LaNC2 (space group P41) / ML-r²SCAN / modulus of rigidity: 47.1 GPa
a-Ge–Sb–Te–Se (25 at.% Ge, 7 at.% Sb, 12 at.% Te and 56 at.% Se) / ML-HSE (remark: a learned potential made the glass) / predicted Eg (without band tails): 2.01 eV
amorphous Mg57La24Sc19 oxide / ML-r²SCAN (remark: a learned potential made the glass) / static relative permittivity: 17.0
Tc8Mo2ULi (112) (space group Pmc21) / ML-r²SCAN / surface energy: 2.53 J m⁻²
ZnCoNi6 (space group P-31m) / ML-r2SCAN+rVV10 / ΔHf: -0.04 eV atom⁻¹
SrLaI5 (space group Cmcm) / ML-r²SCAN / electron band mass: 2.25 m_e
a-Ge–Te (48 at.% Ge and 52 at.% Te) / ML-r2SCAN+D3 (remark: a learned potential made the glass) / energy of formation per atom: 0.05 eV atom⁻¹
Al2SrAs2 (space group P63/mmc), point defect V(Al), growth conditions giving the lowest defect formation energy / ML-r2SCAN+rVV10 with HSE06 band edges (remark: further charges may be stable) / E_form (EF at midgap): 1.41 eV
WScB3 (010) (space group Cmcm) / ML-r²SCAN / work function Φ: 3.69 eV
CaMgAsO4F (space group C2/c), point defect Ge(As), growth conditions giving the lowest defect formation energy / ML-r2SCAN with HSE06 band edges (remark: further charges may be stable) / E_form (EF at midgap): 0.72 eV
CuMnAs(001)/TaMoN(001) interface / ML-r2SCAN+rVV10 (remark: this method failed a lab check) / work of separation: 2.25 J m⁻²
C12H10Br2O3 (space group P-1), point defect V(O) / ML-r2SCAN with HSE06 band edges (remark: further charges may be stable) / charge-state transition level (+1/0) referenced to the VBM: 0.21 eV
interface between FePb and amorphous SiO2 / ML-r²SCAN (remark: a learned potential made the glass) / work per unit area to separate the interface without relaxation: 0.04 J m⁻²
ML α-In2Se3 (tetrahedral In down)/NiAl(110) / ML-r2SCAN+rVV10 / energy per unit area to separate the interface into unrelaxed slabs: 0.34 J m⁻²
ScGeBO5 (space group P212121), point defect V(Sc) / ML-r2SCAN with HSE06 band edges (remark: further charges may be stable) / charge-state transition level (+1/0) referenced to the VBM: 1.34 eV
CoCa2O3 (space group C2/m) / ML-r2SCAN+U / electron band mass: 7.1 m_e
LaLuO3/K0.5Ag0.5Ta0.5Nb0.5O3 heterostructure (substrate: GdScO3(001)) / an ML model of a dielectric-dependent hybrid + spin-orbit coupling (remark: this method failed a lab check) / band offset VBM(LaLuO3) − VBM(K0.5Ag0.5Ta0.5Nb0.5O3): 0.17 eV
MgSe (space group F-43m) / ML-r2SCAN, quasi-harmonic to first order / direction-averaged linear expansion coefficient αL(300 K) computed with the r2SCAN functional: 5.8 ×10⁻⁶ K⁻¹
SnGaIn2Ca (space group Cmcm) / ML-r²SCAN / plasma energy ħω_p (r2SCAN): 5.49 eV
Pm2PtSi3 (space group P6/mmm), (11-21) surface / ML-r²SCAN / surface energy: 1.32 J m⁻²
AuCu3 contact on Ga2AsSb(001) / ML-r²SCAN / specific interface energy γi: 0.73 J m⁻²
RbSbTe2 (10-14) (space group R-3m) / ML-r2SCAN+rVV10 / valence band maximum below the vacuum level: 4.35 eV
LiI(110)/BaSnO3(100) interface / ML-r2SCAN+rVV10 (remark: this method failed a lab check) / work of separation: 0.81 J m⁻²
Rh2Pd3Sn9Mg3 (space group Pnma) / ML-GGA-PBEsol / bulk modulus B0: 89 GPa